## P42/mnm TiO2(100) on R-3m YOF(0001)
ML-r²SCAN+rVV10 with HSE06 band edges results
valence-band offset (film minus the substrate): 0.10 eV

## CuAlSe2 (110)/cubic HfO2 (111) heterojunction
ML-r²SCAN+rVV10 with HSE06 band edges results
valence-band offset (film minus the substrate): 2.92 eV

## P4/nmm ThOTe(001) on F-43m GaP(100), fit 2
ML-r²SCAN+rVV10 with HSE06 band edges results
valence-band offset (film minus the substrate): -0.45 eV

## KMnF3 (111)/BaSiO3 (001) heterojunction
ML-r²SCAN+rVV10 with HSE06 band edges results
valence-band offset (film minus the substrate): 0.93 eV